Surrogate-model predictions

According to ML-estimated r2SCAN+rVV10, a zinc tungstate (010)/aluminum antimonide (110) stack has a work of separation (WoS) of 0.3 J/m^2.